Formula	Symmetry	System	Method	Remark	Result
NbNiPdTa	P4mm, tetragonal	-	ML-r2SCAN	-	plasma frequency 4.56 eV
InGaAs (56.25% In)/ZnMgSe (93.75% Zn) heterostructure (substrate: GaAs(001))	-	-	ML-HSE06 + spin-orbit coupling	this method failed a lab check	hole barrier from the first layer into the second 1.15 eV
Sc4SbS4	I4/m	-	ML-r2SCAN	-	shear modulus 46.8 GPa
film of NbAu$_{2}$ on SiGe(110)	-	-	ML-r2SCAN	-	interface energy 0.97 J/m²
BaGeSe$_{3}$	C2/c, monoclinic	-	ML-r2SCAN	-	hole mass 1.05 m_e
O in Pt at 600 K	-	-	ML-r2SCAN	-	free energy of segregation to grain boundaries -0.52 eV
AtBiCa$_{2}$	P6$_{3}$/mmc, hexagonal	temperature: 300 K	ML-r2SCAN	-	isotopically pure lattice thermal conductivity 1.03 W/(m K)
CaIn$_{9}$O$_{9}$Pt	C2, monoclinic	-	ML-r2SCAN	-	mean linear thermal expansion at 300 K 7.0 ppm/K
(1 1 1)-oriented CHf$_{2}$N surface	Cmcm, orthorhombic	-	ML-r2SCAN	-	surface energy 1.95 J/m²
(1 1 2)-oriented Hf$_{3}$Zn$_{4}$Zr surface	P4/mmm, tetragonal	-	ML-r2SCAN	-	surface energy 1.95 J/m²
a-Si$_{0.75}$Y$_{0.25}$O$_{1.875}$	-	-	ML-r2SCAN+rVV10	a learned potential made the glass	formation energy -3.18 eV/atom
AuCo on amorphous Al2O3	-	-	ML-r2SCAN	a learned potential made the glass	unrelaxed work of separation 0.62 J/m²
CaWO$_{4}$(001)–Pt$_{3}$Sn(111) interface	-	-	ML-r2SCAN+rVV10 with HSE06 band edges	-	electron barrier 1.61 eV
(1 0 1)-oriented Li$_{3}$NaNb$_{2}$S$_{8}$Tl$_{2}$ surface	I$\bar{4}$2m, tetragonal	from the bulk band edges	ML-HSE06	-	ionization potential 5.97 eV
GeSe$_{8}$SnTi$_{2}$	Pmma, orthorhombic	-	ML-r2SCAN+rVV10	-	bulk modulus 35.7 GPa
a-La$_{0.39}$B$_{0.32}$Si$_{0.29}$O$_{1.645}$	-	-	ML-r2SCAN+rVV10	a learned potential made the glass	density 4.26 g/cm³